Estimated by a model fitted to DFT

ferroelectric orthorhombic HfO<sub>2</sub>, F<sub>O</sub>-Si<sub>O</sub> pair
functional: ML-predicted HSE06
remark: shallow levels aren't counted
(-1/-3) defect level above the top of the valence band: 5.56 eV